Estimates from a network trained on simulations.

Crystal & Space group & Case & Functional & Phonon thermal diffusivity D$_{ph}$ [mm²/s] \\
\hline
Cd$_5$S$_6$Se$_7$Te & P3, No. 143 & at 300 K & ML-r2SCAN+rVV10 & 0.61 \\